Formula	Symmetry	System	Functional	Remark	Result
Li2CN2(0 0 1) surface	C2/m	from the bulk band edges	ML-HSE	-	IP 5.33 eV
Ca2Mn3P	R-3m	-	ML-r2SCAN+rVV10	-	G-modulus 39.3 GPa
I4/m Ga2Te5(101) on P63/mmc WSe2(0001)	-	-	ML-r2SCAN+rVV10 with HSE06 band edges	-	VBM of Ga2Te5 relative to WSe2 -0.34 eV
ZrAl2Zn13Pd(1 1 4) surface	P4/mmm	-	ML-r²SCAN	-	workfunction 4.39 eV
Ca8Sc4Pt3	P6_3/mmc	-	ML-r²SCAN	-	bulk elastic modulus 32.9 GPa
KBr(110) with an Au(111) overlayer	-	-	ML-r2SCAN+rVV10	this method failed a lab check	ideal work of separation (W_sep) 0.44 J/m^2
ZnSi4NiAs2P4	P1	Si-on-As antisite (Si_As)	ML-r2SCAN with HSE06 band edges	further charges may be stable	transition level ε(0/-) measured from the VBM 0.11 eV
Ca3Ga2N4	C2/c	N-on-Ga antisite (N_Ga)	ML-HSE	further charges may be stable	transition level ε(+/0) measured from the VBM 1.28 eV
Pt3Ag7	C2/m	-	ML-r²SCAN	-	G-modulus 42.7 GPa
AlSbO4	C2/m	-	ML-r²SCAN	-	static relative permittivity 8.9
ScPd2Ga/AlN(0001) contact	-	-	ML-r2SCAN with HSE06 band edges	this method failed a lab check	n-SBH 2.84 eV
Zr4AlBi2N2(20-21) surface	P6_3/mmc	-	ML-r²SCAN	-	workfunction 3.72 eV
PdCu2Zn	I-4m2	-	ML-r²SCAN	-	plasma energy 7.59 eV
a-Si0.63Ti0.37Ox	-	-	ML-HSE	a learned potential made the glass	predicted bandgap with tail states 4.68 eV
Rb12Ru6O(0001) surface	R-3	-	ML-r2SCAN+rVV10	-	surface energy σ 0.16 J/m^2
KSi3As2P	Pbam	Si vacancy, in the growth that favours it most	ML-r2SCAN with HSE06 band edges	further charges may be stable	energy of defect formation with the Fermi level at the gap centre 1.80 eV
amorphous B52C25N11H12 at 2.253 g/cm³	-	-	ML-r²SCAN	a learned potential made the glass	ε(0) 10.4
Y7Cu16TaO32	P1	temperature: 300	ML-r²SCAN	-	average lattice thermal conductivity κ_L at 300 K without isotope scattering (Boltzmann transport equation, r2SCAN) 6.7 W/mK
baddeleyite-type HfO2(−111) with a Tl(0001) overlayer	-	-	ML-r2SCAN+rVV10 with HSE06 band edges	-	n-SBH 1.45 eV
AgO	Fm-3m	-	ML-r²SCAN	-	formation enthalpy -0.09 eV/atom
TaGe2/AlP(110) contact	-	-	ML-r²SCAN	-	interfacial energy per unit area (γ_int) 1.33 J/m^2
LaCuS2	P2_1/c	at 300 K	ML-r²SCAN	-	κ_lat without phonon-isotope scattering 1.37 W/mK
GaSn2Se2S2	Cmmm	-	ML-r2SCAN+rVV10, from the Fermi surface	-	average unscreened plasma frequency 3.06 eV
ScGaAl2O6	C2/c	interstitial O	an ML model of the study of a defect (r2SCAN, against HSE06's band edges)	further charges may be stable	energy of formation of the defect with the Fermi energy at the gap centre, in the growth limit that favours it 2.71 eV